Estimates, from a fitted model

# ML-estimated band gap [eV]; ML-estimated temperature of fusion [K]; ML-estimated thermal conductivity [W/(m K)]; ML-estimated Debye temperature θ_D [K]
S2TeWO6, 2.83 710 1.92 230
SmAgTe2, 1.11 1400 0.86 184
V4GaBr8 (F-43m, no. 216), 2.37 1000 1.12 186
Mg0.88Ca0.12S, 4.78 1800 3.88 500
Y4GaBiS9, 1.99 1500 0.91 292
MnHg4Se5, 0.74 1000 0.85 146
CsMg4P3 (R-3m), 1.91 1600 2.98 345
Gd2Zr2S2O5, 3.21 2300 2.79 411
Ba4Ge3S9Br2, 2.86 1300 0.78 212
C10H4As0.1Sb3.9S4, 1.69 610 2.79 194
Tm0.05V0.95I2, 2.77 1100 1.29 141
Hf0.99Fe0.01S2, 2.01 1800 7.4 230
Cd0.81Mn0.19Ga2Se4, 2.34 1200 1.93 224
CaTi2B2O8, 3.66 1500 3.18 592
KZn2BS3Br2 (R32, no. 155), 4.79 870 1.22 190
Pr0.7Nd0.3FeO3, 1.99 1900 3.70 468
Ca3Y2O5Cl2, 5.75 2000 3.48 422
MgSiS, 1.98 1500 6.7 480
Zn0.89Cd0.11S (F-43m), 3.40 1700 6.7 322
LaFeCrTe4, 0.24 1200 0.91 187
Eu0.4Mn0.6Te, 1.43 1400 1.44 181
Ho3Sc5SiO14, 5.62 2200 2.74 534
ordered TlSi0.5Sn0.5S2, 2.20 870 0.55 155
SnW2O6, 1.71 1400 4.02 320
Li0.8GaAg0.2S2, 3.39 1200 2.48 321
RbCa2Br5, 5.95 920 0.90 150
NiCu3PS3 (Pmn2_1, no. 31), 1.27 1200 1.63 314
Ga2GeS5, 2.99 1200 3.06 293
GaH15N5F3 (Pnma, no. 62), 6.51 440 2.30 388
Fe1.4La0.6O3, 2.09 1800 4.19 440
PrHo3S2.4O3.6, 3.78 2200 3.97 355
LaP0.4V0.6O3, 1.18 2000 2.80 425